Machine-learning estimates, not calculations

When Hf<sub>5</sub>Te<sub>4</sub>(110) (I4/m) on AgGaTe<sub>2</sub>(101) (I-42d) is calculated with ML-predicted r2SCAN+rVV10 (remark: this method failed a lab check: work of separation), the work of separation is 0.7 J/m².
When ZrN(100) (Fm-3m) on MgPSe<sub>3</sub>(0001) (R-3) is calculated with ML-predicted r2SCAN+rVV10 (remark: this method failed a lab check: work of separation), the work of separation is 1.1 J/m².
When Pca21 PtGeSe(010) on Fm-3m KF(100) is calculated with ML-predicted r2SCAN+rVV10, the work of separation is 0.3 J/m².
When NdMg<sub>2</sub>(111) (Fd-3m) on CdCl<sub>2</sub>(0001) (R-3m) is calculated with ML-predicted r2SCAN+rVV10 (remark: this method failed a lab check: work of separation), the work of separation is 1.1 J/m².
We ran ML-predicted r2SCAN+rVV10 on TaSb<sub>2</sub>(20-1) (C2/m) on BaHfN<sub>2</sub>(001) (P4/nmm) (remark: this method failed a lab check: work of separation) and found that its work of separation is 0.9 J/m².
We ran ML-predicted r2SCAN+rVV10 on NaBr(110) (Fm-3m) on AlInAs<sub>2</sub>(112) (P-4m2) [zincblende (110)] and found that its work of separation is 0.7 J/m².
When Pm-3n Mo3Ge(100) on Pm-3n V3Ge(100) is calculated with ML-predicted r2SCAN+rVV10, the work of separation is 4.9 J/m².
When P6/mmm YCu5(0001) on I4/mmm Ca2ZnN2(001) is calculated with ML-predicted r2SCAN+rVV10 (remark: this method failed a lab check: work of separation), the work of separation is 1.3 J/m².